Surrogate-model predictions

4H-SiC, Ni interstitial adjacent to Zn occupying one Si site | ML-HSE06 (remark: shallow levels aren't counted) | position of the -1/-2 level above the VBM 2.32 eV
ferroelectric orthorhombic HfO2, Mg on Hf's site next to interstitial Fe | estimated HSE06 | binding energy (Fermi level at mid-gap) 1.16 eV
wurtzite GaN, substitutional Ni on the Ga site and Si substituting for Ga on neighbouring sites | surrogate HSE06 | binding energy of the pair in charge state 0 0.46 eV